Estimates, from a fitted model

Columns: ML-estimated lattice constant [Angstrom]; ML-estimated shear modulus G [GPa]
CeN$_{2}$Ru$_{2}$ [#139] is 3.841 88
Mn$_{0.79}$Ni$_{0.21}$ZrF$_{6}$ [#225] is 8.92 30.3
NiSb$_{2}$Ti$_{4}$ [#140] is 10.60 58
CuF$_{6}$Hf [#148] is 5.810 19.5
B$_{2}$LaNi$_{2}$ [#139] is 4.147 61
FeGeMg [#129] is 4.031 45.3
C$_{3}$FLa$_{2}$LiO$_{9}$ [#187] is 6.49 38.5
Ce5Sn3I [P63/mcm] is 9.44 27.1
La$_{0.99}$Tb$_{0.01}$V$_{6}$Sn$_{6}$ [#191] is 5.720 74
BaO$_{11}$P$_{2}$Ta$_{2}$ [#166] is 5.768 55
La3SiSn4 [I4/mcm] is 7.62 31.1
Nd$_{0.9}$La$_{0.1}$Zr$_{0.9}$Sb [#139] is 4.367 37.1
H$_{6}$Li$_{2}$O$_{6}$Pt [#147] is 5.662 28.9
CrNaO$_{4}$Rb [#173] is 6.082 14.9
Ba$_{2}$FN [#141] is 5.594 23.2
AlPt$_{2.7}$Rh$_{0.3}$ [#221] is 4.254 89
Pt$_{0.98}$Nd$_{0.02}$ [#229] is 5.125 62
Ce$_{2.7}$Nd$_{0.3}$InC$_{0.934}$N$_{0.025}$ [#221] is 6.001 34.1
GaNa$_{9}$Se$_{6}$ [#198] is 10.23 12.7
Ba$_{3}$Ga$_{2}$O$_{12}$Si$_{3}$ [#230] is 11.57 64
AuLaSi$_{3}$ [#107] is 4.337 53
Nb0.8Ta0.2Fe1.33Sb [F-43m] is 6.91 77
AgAl$_{4}$CuS$_{8}$ [#216] is 9.25 30.7
GdMgCo4 [F-43m] is 6.88 43.4
Cu$_{0.766}$Ag$_{0.257}$In$_{1.008}$Te$_{1.8115}$O$_{0.1575}$ [#122] is 6.79 18.1
O$_{9}$Ru$_{2}$Sr$_{3}$Y [#194] is 5.822 53
Mg$_{2}$Se$_{4}$Si [#82] is 8.62 23.4
Mn3N [P6322] is 3.985 91
InAsO4 [I41/a] is 4.997 62
KRh2Au9 [P6/mmm] is 6.96 35.3
V3AgS2O12 [P63] is 8.38 32.3
Co$_{2}$HgI$_{4}$ [#121] is 7.71 7.5